Estimates for ideal, clean interfaces

| Formula | Theory | Remark | Work of separation [J/m²] |
|---|---|---|---|
| P63/mmc CuS(0001)/R-3m NaRhO2(0001) | ML-predicted r²SCAN+rVV10 | this method failed a lab check: work of separation | 1.12 |
| Pnma Pd3B(110)/P6/mmm ThIr5(11-21) | ML-predicted r²SCAN+rVV10 | - | 4.09 |
| P63/mmc PdTe(0001)/P42/mnm MgF2(100) | ML-predicted r²SCAN+rVV10 | this method failed a lab check: work of separation | 0.23 |
| R-3m YOF(0001) on F-43m BAs(111)B | ML-predicted r²SCAN+rVV10 | - | 0.38 |
| Fm-3m HfB12(100) on F-43m BN(110) | ML-predicted r²SCAN+rVV10 | this method failed a lab check: work of separation | 2.24 |
| Tl(0001) on Ta-terminated ε-Fe2N-type Ta2N(0001) | ML-predicted r²SCAN+rVV10 | this method has passed no lab check, and failed one on pairs that react | 2.33 |
| Pm-3m NbO(110)/P21/m HfS3(001) | ML-predicted r²SCAN+rVV10 | this method failed a lab check: work of separation | 1.56 |
| F-43m GaAs(110)/P4/nmm ThOSe(001) | ML-predicted r²SCAN+rVV10 | - | 0.24 |